Output of a DFT surrogate for known or invented materials

When Cr5MnB2 (Pmmm, No. 47) is calculated with ML-DFT-r2SCAN, the E_f is -0.1 eV/atom.
When the (001) surface of NaUGeO5 (P21/m) is calculated with ML-r2SCAN+rVV10, the specific surface energy is 0.9 J/m^2.
When W incorporated on the Ta sublattice in LaTa3O9 (Pnma, No. 62) is calculated with ML-DD-RSH-CAM (remark: further charges may be stable), the acceptor level (−1/0) above E_v is 4.0 eV.
We ran ML-DFT-r2SCAN on KRaCaZrBiO7 (C2/c, No. 15) and found that its compression modulus is 118 GPa.
When NaY2Al7C7 (P-6m2, No. 187) is calculated with ML-DFT-r2SCAN, the compression modulus is 136 GPa.
We ran ML-DFT-r2SCAN on the (001) Ti19N20 surface (P-1, No. 2) and found that its WF is 2.8 eV.
We ran ML-r2SCAN+rVV10 with HSE06 band edges on the Td-MoTe2/1L-Sb2Te3 contact (remark: this method failed a lab check) and found that its Schottky barrier Φ_n is 0.3 eV.
When YCuF6 (R-3) is calculated with ML-DFT-r2SCAN, the compression modulus is 18 GPa.
When CaNb3Al2 (Pmma, No. 51) is calculated with ML-DFT-r2SCAN, the plasma energy is 3.2 eV.
We ran ML-r2SCAN+rVV10 on Si2SbAs3 (Pbam, No. 55) and found that its E_f is -0.1 eV/atom.
When the (10-11) surface of Cs12BaI14 (R-3) is calculated with ML-DFT-r2SCAN, the specific surface energy is 0.1 J/m^2.
When the (110) Ta2Ru5P surface (Pbam, No. 55) is calculated with ML-DFT-r2SCAN, the WF is 4.4 eV.